These calculated values have been blurred a little, so none is exact

approximate HSE06 gives a Sn_Hf-N_O pair in baddeleyite-type hafnium dioxide a trap level Et − Ev (2+/+) of 2.08 eV.